Machine-learning estimates, not calculations

compound; symmetry; case; method; result
diamond cubic Si; Fd-3m; interstitial H next to interstitial Mn; ML-hybrid DFT (HSE06); pairing energy (Hᵢ⁻¹ + Mnᵢ⁺¹ ⇌ (Hᵢ–Mnᵢ)⁰, energy cost of separating the pair) 1.9 eV
wurtzite aluminum nitride; -; vacancy–Na complex (V_N–Naᵢ); estimated hybrid DFT (HSE06); pairing energy (neutral defects, energy cost of separating the pair) 2.86 eV
zinc-blende silicon carbide; -; Au–Pd complex (Au_C–Pd_Si); surrogate hybrid DFT (HSE06); pairing energy (Au_C⁰ + Pd_Si⁻¹ ⇌ (Au_C–Pd_Si)⁻¹, energy cost of separating the pair) 1.93 eV
wurtzite GaN; P63mc; Al on Ga's site next to Re on Ga's site; ML-estimated hybrid DFT (HSE06); pairing energy (E_F at midgap, energy cost of separating the pair) -0.02 eV
beta-silicon nitride; -; Li–Mg complex (Li_Si–Mg_Si); ML-hybrid DFT (HSE06); pairing energy (E_F at the VBM, energy cost of separating the pair) 1.88 eV
ferroelectric orthorhombic hafnia; -; W–Zr complex (W_Hf–Zr_Hf); estimated hybrid DFT (HSE06); pairing energy (Fermi level at the host's own trapped hole's level, energy cost of separating the pair) 0.02 eV
cubic yttria; Ia-3, #206; Be–N complex (Be_Y–Nᵢ); ML-predicted hybrid DFT (HSE06); pairing energy (neutral defects, energy cost of separating the pair) 2.8 eV
zinc-blende GaAs; F-43m; Lu on Ga's site next to Mo on Ga's site; ML-estimated hybrid DFT (HSE06); pairing energy (neutral defects, energy cost of separating the pair) 0.11 eV
C (carbon); Fd-3m, #227; Ni–Sn complex (Ni_C–Sn_C); estimated hybrid DFT (HSE06); pairing energy (Ni_C⁺¹ + Sn_C⁰ ⇌ (Ni_C–Sn_C)⁺¹, energy cost of separating the pair) 1.68 eV
BN (boron nitride); F-43m, #216; Nb–S complex (Nb_B–S_N); ML-predicted hybrid DFT (HSE06); pairing energy (Nb_B⁰ + S_N⁺¹ ⇌ (Nb_B–S_N)⁺¹, energy cost of separating the pair) 0.46 eV
theta-aluminum oxide; -; Lu–P complex (Lu_Al–P_O); estimated hybrid DFT (HSE06); pairing energy (Lu_Al⁺¹ + P_O⁺⁴ ⇌ (Lu_Al–P_O)⁺⁵, energy cost of separating the pair) 0.89 eV
HfZrO₄ (HZO); Pc, #7; La–Na complex (La_Hf–Na_Zr), ordered alloy structure; surrogate hybrid DFT (HSE06); pairing energy (La_Hf⁻¹ + Na_Zr⁻¹ ⇌ (La_Hf–Na_Zr)⁻², energy cost of separating the pair) 0.32 eV
monoclinic zirconium dioxide; P2₁/c, #14; Ba–Mo complex (Ba_Zr–Mo_Zr); surrogate hybrid DFT (HSE06); pairing energy (E_F at midgap, energy cost of separating the pair) 1.17 eV
wurtzite zinc(II) oxide; P6₃mc, #186; vacancy–Fe complex (V_Zn–Feᵢ); ML-predicted hybrid DFT (HSE06); pairing energy (neutral defects, energy cost of separating the pair) 6.14 eV
c-indium(III) oxide; -; Be–N complex (Be_In–Nᵢ); ML-hybrid DFT (HSE06); pairing energy (Be_In⁻¹ + Nᵢ⁺¹ ⇌ (Be_In–Nᵢ)⁰, energy cost of separating the pair) 1.64 eV
α-quartz SiO2; P3221; Mg on Si's site next to interstitial Cu; estimated hybrid DFT (HSE06); pairing energy (Mg_Si⁰ + Cuᵢ⁺¹ ⇌ (Mg_Si–Cuᵢ)⁺¹, energy cost of separating the pair) 2.98 eV